These notes report only estimates from a machine-learned model of what the named methods would give, not calculations or measurements. Some random noise has been added.

Method: ML-estimated r2SCAN; property: relaxed separation energy per unit area; structure: the NiAl(110)/β-YF3-type YF3(010) interface after the addition of 8.4e14 atoms/cm² of F (remark: not checked against measurements); value: 0.35 J/m2.
ML-estimated r2SCAN+rVV10 | AlF3(10-10) (rhombohedral trifluoride structure) coated with Ta(110), with Ti impurities at 1.0e15 cm⁻² at the boundary (remark: this method failed a lab check: a work of adhesion's change between two substrates) | relaxed adhesion energy (work per area to split the interface, minimized over which surface keeps the impurity) | about 1.8 J/m²
For reference, the ML-estimated HSE06 binding energy (separated minus paired, all defects neutral) for one Pt atom in an interstitial position immediately neighbouring substitutional Ru on the Ge site in SiGe, ordered as zinc blende (the real alloy is random) is 1.38 eV.
Estimated segregation energy (energy change on moving the dopant from inside the semiconductor to its most stable interface site) for the Al-on-Ge substitution at the boundary between Ge(001) and a film of amorphous TiZrO4 (remark: an idealized interface; a learned potential made the glass) (ML-estimated r2SCAN): -1.3 eV.
The short answer is that the ML-estimated HSE06 pairwise binding energy for the nearest-neighbour pair of substitutional As on the Si site and Sn on the Si sublattice in SiC (F-43m) (remark: all defects neutral) is 0.44 eV.
For a single N interstitial in the first coordination shell of a single Ni atom replacing Si in silicon, the ML-estimated HSE06 pairing energy (isolated neutral defects minus neutral pair, positive if bound) is 1.4 eV.
For the Y-on-Al substitution adjacent to Ru occupying one Al site in θ-Al2O3, we find the ML-estimated HSE06 neutral-pair binding energy (positive when the pair is more stable than its separate neutral parts) to be 0.26 eV.
ML-estimated r2SCAN predicts the segregation energy (dopant energy at the best interface site minus that inside the semiconductor) for N occupying one Si site at the Si(001) face beneath a layer of La2Ni3 (remark: an idealized interface) to be -3.0 eV.
Within the ML-estimated HSE06 approximation, the defect-pair binding energy for substitutional Pd as a nearest neighbour of a single Zr interstitial in silicon (remark: all defects neutral) takes the value 1.9 eV.
We report the ML-estimated r2SCAN+rVV10 work of separation (relaxed, with the impurity staying on whichever surface gives the lower energy) for the Nb(110)/Ta2C(01-11) (anti-CdI2 structure) stack with 3.4e14 S atoms per square centimetre between the layers (remark: this method has passed no lab check, and failed one on pairs that react) as 2.28 J/m2.
Property: minimum segregation energy (interface minus semiconductor interior, at the most favourable site); system: an extra Co atom between lattice sites at an interface site in the TiGe2 (C54)/Si(111) stack (remark: an idealized interface); ML-estimated r2SCAN value: -1.7 eV.
Checked the ML-estimated HSE06 total binding energy (fully separated minus clustered, neutral charge states throughout) for a vacant site bordered by one B and three In in substitutional positions in Ge and got 3.1 eV.
For an extra C atom between lattice sites at the interface of VP4 (relaxed from COD 1536132) on SiGe(001) (remark: an idealized interface), the energy of segregation (dopant at the optimal interface site minus dopant in the semiconductor) at the ML-estimated r2SCAN level of theory is about -2.7 eV.
The short answer is that the ML-estimated HSE06 pair binding energy for the O-on-Ge substitution adjacent to substitutional Hf on the Ge site in germanium (remark: all defects neutral) is about 3.5 eV.
Modelling amorphous Al2O3 on Si(001) with one H atom in an interstitial position at the interface (remark: an idealized interface; a learned potential made the glass) with ML-estimated r2SCAN, one finds that the interface segregation energy (lowest-energy interface site minus semiconductor bulk site) is -1.1 eV.
With the ML-estimated r2SCAN functional, the best-site segregation energy for a single Mo interstitial at the buried interface of Ag-covered Ge(110) (remark: an idealized interface) works out to -1.20 eV.
Q: What is the ML-estimated r2SCAN relaxed work of separation (impurity left on the energetically preferred surface) for the Mo(110)/β-YF3-type YF3(010) interface after the addition of O at an areal density of 4.8 nm^-2 (remark: not checked against measurements)? A: 0.6 J/m2.
Checked the ML-estimated HSE06 defect-pair binding energy (all species neutral, positive for attraction) for C occupying one Ge site directly beside W on a host lattice site in Ge and got 1.27 eV.
